Every entry in this file is a machine-learned estimate of what the listed functional would return, not a calculated or measured result. Some random noise has been added.

Result for a single sulfur interstitial placed at the Re (hcp)-on-Ge(001) interface (remark: an idealized interface), estimated r2SCAN level, segregation energy (best interface site versus semiconductor bulk, negative values favour pile-up): about -2.5 eV.
With the estimated r2SCAN functional, the best-site segregation energy for gold at an interstitial site at the buried interface of GdSi2-covered Si(001) (remark: an idealized interface) works out to -4.29 eV.
Evaluating the best-site segregation energy (interface minus semiconductor interior) for interstitial sulfur at an interface site in the ZrSi2/SiGe(110) stack (remark: an idealized interface) with estimated r2SCAN gives -3.31 eV.
We report the estimated r2SCAN dopant segregation energy (positive if the dopant prefers the semiconductor interior to every interface site) for the S_i defect at the Si(111) face beneath a layer of CoSi (FeSi type) (remark: an idealized interface) as -2.7 eV.
